Please note that all values here are machine-learned estimates of the indicated method's results, not actual calculations or measurements. Some random noise has been added.

We report the estimated HSE06 binding energy (positive if they attract) (between neutral defects) for the B-Bi pair (B_Si–Bi_Si) in zinc-blende Si₀.₅Ge₀.₅ (alloy with ordered site occupancy) as 1.4 eV.
Estimated work of adhesion (energy per area to part the interface into relaxed surfaces, leaving the impurity where the energy is lower) for an interface holding 8.0 atoms of C per square nanometre between Cu(111) and HfO$_2$(-111) (baddeleyite type) (remark: not checked against measurements) (estimated r2SCAN): about 0.62 J/m2.
The bulk-to-interface transfer energy (dopant energy at the best interface site minus that in the semiconductor) for the Ti$_3$Sb (relaxed from COD 1531827)/SiGe(001) interface with one Pd atom in an interstitial position (remark: an idealized interface), according to estimated r2SCAN, is -1.3 eV.
Our estimated r2SCAN estimate of the relaxed interfacial work of separation for CuAu(101) on ZrO$_2$(001) (tetragonal zirconia type) with Si at 10.1 atoms per nm² between them (remark: not checked against measurements) is 0.8 J/m2.
The value we adopt for the estimated r²SCAN+rVV10 relaxed work of adhesion of MnP-type IrSi(011) covered first with 5.8 S atoms per square nanometre and then with Ru(0001) (remark: this method has passed no lab check, and failed one on pairs that react) is 1.3 J/m2.
Within the estimated r2SCAN approximation, the work of separation (relaxed separated slabs minus the joined interface, per unit area, with the impurity on its preferred side) for an interface holding 1.6e14 atoms/cm² of S between Ru(0001) and Si-terminated X1 oxyorthosilicate-type La$_2$SiO$_5$(010) (remark: not checked against measurements) takes the value 0.5 J/m2.
With exchange and correlation described by estimated HSE06, the binding energy (positive if they attract) (between neutral defects) for Be on Ge's site next to Fe on Ge's site in zinc-blende SiGe (F-43m, an ordered alloy) is about 0.23 eV.
Note on substitutional As at the plane of contact between amorphous ScTaO$_4$ and SiGe(001) (remark: an idealized interface; a learned potential made the glass): segregation energy (best interface site versus semiconductor bulk, negative values favour pile-up) with estimated r2SCAN is about -0.43 eV.
Estimated r2SCAN predicts the interface segregation energy for the Te-on-Si substitution at the interface of Sn on Si(110) (remark: an idealized interface) to be about -1.48 eV.
The estimated HSE06 prediction for the binding energy (positive if they attract) (between neutral defects) of the (H_Ge + Pt_i) complex in zinc-blende Si0.5Ge0.5 (F-43m, ordered alloy structure) is about 4.0 eV.
Next is a pair made of an Ag interstitial and a Na interstitial (Ag_i–Na_i) in 2H-tungsten disulfide (P63/mmc, No. 194), where estimated HSE06 puts the binding energy (positive = bound) for neutral pair from neutral constituents at 0.8 eV.
Result for the Au(111)-on-Co2Si-type Ni$_2$Si(210) interface carrying Ti at a dose of 1.4e15 cm^-2 (remark: not checked against measurements), estimated r2SCAN level, relaxed separation work (lower of the values for leaving the impurity on the film or on the substrate): 3.7 J/m2.
